At the ML-HSE06 + SOC level, Ge/Si0.875Ge0.0625Sn0.0625 on Si0.25Ge0.75(110) (remark: this method failed a lab check) shows a ΔEc (Si0.875Ge0.0625Sn0.0625 relative to Ge) of -0.3 eV.
According to ML-r2SCAN+rVV10, RhB26N27 [P-3m1] has a bulk elastic modulus of 151 GPa.
At the ML model of the study of adsorption in HSE06+D4 (starting from r2SCAN's structures) level, the (100) surface of Heusler PbPd2Sc shows a HSE06+D4 adsorption energy of hydrogen of -0.4 eV.
According to ML-r²SCAN, CHf3InIr4N2 [Pm-3m] has a predicted VBM–CBM gap of 0.0 eV.